Learned estimates of DFT results

bcc tantalum, dilute solid solution of zinc / ML-r2SCAN / heat of solution from its element 0.28 eV